Estimates for ideal, clean interfaces

film of cubic Laves phase HfMo2(100) on orthorhombic antiperovskite Ba3GeO(010) | estimated r²SCAN+rVV10 (remark: this method failed a lab check: work of separation) | W_sep 1.9 J m⁻²
film of tetragonal LaCuOSe(101) on rock-salt KH(100) | estimated r²SCAN+rVV10 | W_sep 0.6 J m⁻²
Fd-3m LaPt2(111) on P-6m2 MoC(10-10) | estimated r²SCAN+rVV10 | W_sep 3.5 J m⁻²
Rh(111) on an InTaO4(−111) (wolframite type) substrate | estimated r²SCAN+rVV10 (remark: this method failed a lab check: a work of adhesion's change between two substrates) | W_sep 1.5 J m⁻²
film of trigonal Ti2O(10-10) on fcc Pd(100) | estimated r²SCAN+rVV10 | W_sep 5.4 J m⁻²
I4/mmm Bi2O2Te(101) on I41/a SrAu2O4(110) | estimated r²SCAN+rVV10 | W_sep 1.7 J m⁻²
Fm-3m Rh2P(110) on I4/m Nb5Se4(100) | estimated r²SCAN+rVV10 | W_sep 1.2 J m⁻²
P-3m1 MgBe2N2(0001) on R-3m B6P(0001) | estimated r²SCAN+rVV10 | W_sep 2 J m⁻²
film of cubic LaPd3(100) on hexagonal MoSe2(0001) | estimated r²SCAN+rVV10 (remark: this method failed a lab check: work of separation) | W_sep 1.1 J m⁻²
film of orthorhombic CaZrO3(100) on orthorhombic LaScO3(001) | estimated r²SCAN+rVV10 | W_sep 2.9 J m⁻²
Sr(111) on a C-terminated Ti3AlC(111) (antiperovskite type) substrate | estimated r²SCAN+rVV10 (remark: this method has passed no lab check, and failed one on pairs that react) | W_sep 2.2 J m⁻²
film of monoclinic Al2O3(100) on PbFCl-type LaSF(001) | estimated r²SCAN+rVV10 | W_sep 0.4 J m⁻²